Estimated by a model fitted to DFT

* InGaZnO4 (P2/m), K_In substitutional defect in the first coordination shell of a vacancy left by a missing Zn atom, an ordered alloy: ML-estimated HSE06 binding energy for K_In(-2) + v_Zn(-2) → K_In–v_Zn(-4) -1.04 eV
* monoclinic HfO2, B on Hf's site next to Zr on Hf's site: estimated HSE06 stabilization energy of the pair in B_Hf(-1) + Zr_Hf(0) → B_Hf–Zr_Hf(-1) 0.09 eV
* α-quartz SiO2 (P3221), Na on Si's site next to interstitial vanadium (V, which isn't a vacancy): ML-estimated hybrid DFT (HSE06) E_bind for neutral pair from neutral constituents (> 0 is attractive) 8.21 eV
* anatase TiO2 (I41/amd), Ag_Ti-H_i complex: surrogate HSE06 complex binding energy for total charge -2 0.59 eV
* zinc-blende GaAs, complex of the F interstitial and Sn on the Ga sublattice at nearest-neighbour separation: surrogate HSE06 energy gain upon Sn_Ga(+1) + F_i(-1) → Sn_Ga–F_i(0) 0.4 eV
* Ge-I, single As atom replacing Ge immediately neighbouring Cr at an interstitial site: ML-HSE06 binding energy with pair and constituents neutral 0.26 eV
* α-Al2O3, complex of substitutional Cd on the Al site and substitutional Sn on the Al site at nearest-neighbour separation: ML-estimated HSE06 binding energy for Cd_Al(+1) + Sn_Al(+1) → Cd_Al–Sn_Al(+2) -0.27 eV
* monoclinic ZrO2, one Ni atom in an interstitial position directly beside the F interstitial: ML-HSE06 binding energy when E_F lies at the conduction band's bottom 0.15 eV
* silicon, Zn in place of one Si atom paired with a Fe interstitial: ML-HSE06 fixed-charge binding energy (q = 0) 1.3 eV
* diamond, nearest-neighbour configuration of As at a site normally held by C and an extra F atom between lattice sites: ML-predicted HSE06 binding energy at E_F = mid-gap 0.89 eV
* zinc-blende GaP (F-43m), S at a P site beside Br replacing a P atom: ML-HSE06 E_B (neutral) 0.19 eV
* zinc-blende AlAs, single Hf atom replacing Al with Te on the As sublattice as its nearest neighbour: ML-estimated HSE06 binding energy (positive if they attract) (Hf_Al(+1) + Te_As(+1) → Hf_Al–Te_As(+2)) -0.37 eV
* bixbyite In2O3, vanadium interstitial defect complexed with a H interstitial defect: ML-estimated HSE06 hybrid DFT binding energy (positive if they attract) (H_i(+1) + vanadium_i(+1) + e⁻ → H_i–vanadium_i(+1)) -0.01 eV
* HfZrO4 (Pc), extra Co atom between lattice sites directly beside one Fe atom in place of a host Hf atom, an ordered alloy: estimated HSE06 defect-pair binding energy for Fe_Hf(-2) + Co_i(-1) → Fe_Hf–Co_i(-3) 0.58 eV
* 4H-SiC, Al on the C sublattice in the first coordination shell of Mg on the C sublattice: surrogate HSE06 binding energy of the pair in charge state 0 1.52 eV
* hexagonal BN, single C atom replacing N and a single Cu interstitial side by side: ML-estimated HSE06 E_B (neutral) 3.98 eV